Rough figures, taken from calculations and perturbed at random

When Ca<sub>Al</sub>–Si<sub>Al</sub> in AlN is calculated with approximate DFT-HSE06, the binding energy E<sub>b</sub> (isolated defects minus complex) for Ca<sub>Al</sub> (q = +1) + Si<sub>Al</sub> (q = +1) → (Ca<sub>Al</sub>-Si<sub>Al</sub>) (q = +2) is 0.33 eV. When N<sub>O</sub>–Li<sub>i</sub> in ZnO is calculated with approximate DFT-HSE06, the binding energy E<sub>b</sub> (isolated defects minus complex) for n-type limit, E<sub>F</sub> = E<sub>c</sub> is 0.53 eV. We ran approximate DFT-HSE06 on F<sub>O</sub>–Va<sub>O</sub> in monoclinic HfO<sub>2</sub> in P2<sub>1</sub>/c, No. 14 and found that its binding energy E<sub>b</sub> (isolated defects minus complex) for F<sub>O</sub> (q = 0) + Va<sub>O</sub> (q = -1) → (F<sub>O</sub>-Va<sub>O</sub>) (q = -1) is -0.04 eV. When N<sub>O</sub>–Va<sub>O</sub> in ZrSiO<sub>4</sub> in I4<sub>1</sub>/amd, No. 141 is calculated with approximate DFT-HSE06, the binding energy E<sub>b</sub> (isolated defects minus complex) for neutral pair from neutral constituents is 1.45 eV. We ran approximate DFT-HSE06 on a vacancy of O next to a vacancy of Ti in tetragonal SrTiO3 in I4/mcm (remark: sensitive to the host's soft mode; the perfect host can distort, which the reference lacks; v_Ti can rearrange into a lower defect) and found that its binding energy E<sub>b</sub> (isolated defects minus complex) for E<sub>F</sub> = E<sub>v</sub> + E<sub>g</sub>/2 is 1.01 eV. When Ga on Al's site next to a vacancy of Al in α-Al2O3 in R-3c is calculated with approximate DFT-HSE06 (remark: Ga_Al–v_Al can rearrange into a lower defect; v_Al can rearrange into a lower defect), the binding energy E<sub>b</sub> (isolated defects minus complex) for Ga<sub>Al</sub> (q = 0) + Va<sub>Al</sub> (q = 0) → (Ga<sub>Al</sub>-Va<sub>Al</sub>) (q = 0) is 0.05 eV. We ran approximate DFT-HSE06 on B<sub>Ge</sub>–Va<sub>Ge</sub> in zincblende Si<sub>0.5</sub>Ge<sub>0.5</sub> in F-43m, No. 216 (ordered alloy) (remark: B_Ge–v_Ge(0) can rearrange into a lower defect; v_Ge(0) can rearrange into a lower defect) and found that its binding energy E<sub>b</sub> (isolated defects minus complex) for B<sub>Ge</sub> (q = -1) + Va<sub>Ge</sub> (q = 0) + h⁺ → (B<sub>Ge</sub>-Va<sub>Ge</sub>) (q = 0) is 0.23 eV. When In on Sn's site next to In on Sn's site in rutile SnO2 in P42/mnm is calculated with approximate DFT-HSE06, the binding energy E<sub>b</sub> (isolated defects minus complex) for In<sub>Sn</sub> (q = 0) + In<sub>Sn</sub> (q = 0) → (In<sub>Sn</sub>-In<sub>Sn</sub>) (q = 0) is 0.23 eV.